ML estimates

Task: estimate the ML model of a learned potential result for amorphous As64Al22Y14 oxynitride with 20% N.
Answer: density 4.1 g/cm³

Q: What does an ML model of a learned potential give for amorphous 78TiO2–10.7Ta2O5–9SiO2–2.3Y2O3 (mol%)?
A: The density is 4.8 g/cm³.

Q: What does an ML model of a learned potential give for amorphous Si60Ta35Ti5 oxynitride with 27% N?
A: The density is 4.4 g/cm³.

Task: estimate the ML model of a learned potential result for amorphous 73SiO2–27TiO2 (mol%).
Answer: density 2.5 g/cm³

Q: What does an ML model of a learned potential give for amorphous 72.5SiO2–23.8MgO–3.6Y2O3 (mol%)?
A: The density is 2.6 g/cm³.

Q: What does an ML model of a learned potential give for amorphous Si0.83Mg0.17O1.423N0.271?
A: The density is 2.5 g/cm³.

Q: What does an ML model of a learned potential give for amorphous Ga50Y38Sc12 oxide?
A: The density is 4.6 g/cm³.

Task: estimate the ML model of a learned potential result for amorphous 34.1Y2O3–48.5SiO2–17.4Al2O3 (mol%).
Answer: density 3.9 g/cm³

Task: estimate the ML model of a learned potential result for amorphous Al48Si27La25 oxynitride with 8% N.
Answer: density 3.8 g/cm³

Q: What does an ML model of a learned potential give for amorphous 36.7La2O3–30Al2O3–33.3SiO2 (mol%)?
A: The density is 4.5 g/cm³.

Task: estimate the ML model of a learned potential result for amorphous As60Ti25Y15 oxynitride with 5% N.
Answer: density 4.1 g/cm³

Q: What does an ML model of a learned potential give for amorphous 78.8SiO2–14.5La2O3–6.7Ta2O5 (mol%)?
A: The density is 3.8 g/cm³.